{"compound": "PaCrAg2MoS6", "space_group": "P-1", "method": "ML-r²SCAN", "hole effective mass [mₑ]": 2.1}
{"compound": "monoclinic Co1 Cu4 Pt8 Ta1", "space_group": "C2/m", "method": "ML-r²SCAN", "formation energy [eV atom⁻¹]": -0.3}
{"compound": "triclinic Hg1 Li3 Mg1 S6 U1", "space_group": "P-1", "method": "ML-r²SCAN", "me* [mₑ]": 6}
{"compound": "a-Sm0.7Ba0.3O1.35/WSe2 monolayer interface", "method": "ML-r2SCAN with hybrid band edges", "remark": "a learned potential made the glass; this method failed a lab check; 4f levels left out", "electron tunneling barrier [eV]": 2.6}
{"compound": "junction between Al0.875Ga0.125As0.625P0.375 and Ge0.46875Si0.53125 on Si0.25Ge0.75(001)", "method": "ML-HSE06 + SOC", "remark": "this method failed a lab check", "valence band discontinuity ΔEv (positive if higher in Al0.875Ga0.125As0.625P0.375) [eV]": -0.8}
{"compound": "Ti2Zn2W3N2", "space_group": "P6322", "method": "ML-r²SCAN", "K0 [GPa]": 235}
{"compound": "trigonal yttrium oxyselenide", "space_group": "P-3m1", "system": "(10-10) surface", "method": "ML-r²SCAN", "E_surf [J m-2]": 1.1}
{"compound": "orthorhombic F5 H1 Mn3", "space_group": "Cmmm", "method": "ML-r2SCAN+U", "hole effective mass [mₑ]": 5}
{"compound": "tetragonal AgGaS2(101)/cubic NbRuSb(100) junction", "method": "ML-r2SCAN+rVV10 with HSE06 band edges", "valence band discontinuity ΔEv (positive if higher in AgGaS2) [eV]": -0.8}
{"compound": "tetragonal TlInTe2(110)/orthorhombic GdScO3(001) junction, fit 2", "method": "ML-r2SCAN+rVV10 with HSE06 band edges", "remark": "4f levels left out", "valence band discontinuity ΔEv (positive if higher in TlInTe2) [eV]": 1.8}
{"compound": "amorphous (Al2O3)0.409(SiO2)0.425(Y2O3)0.165", "method": "ML-r2SCAN+rVV10", "remark": "a learned potential made the glass", "mass per unit volume [g/cc]": 3.4}
{"compound": "monolayer PdSe2 on ZrN(100)", "method": "ML-r2SCAN+rVV10", "Wad (unrelaxed) [J m-2]": 3.0}